Estimates, from a fitted model

ML-estimated highest phonon frequency [cm⁻¹]
MnCN$_2$ (manganese carbodiimide) 1998
Fe$_2$O$_9$S$_3$ 1195
C$_2$Pt 1287
BrMg 258
Br$_3$MnTl 181
Ga$_3$N$_4$O$_{12}$Y 1347
Cu$_2$MgS$_6$Te 434
CuLi$_2$Mo$_2$O$_8$ 928
BiSc3B4O12 1288
La$_3$Mn$_2$Nb$_3$O$_{14}$ 822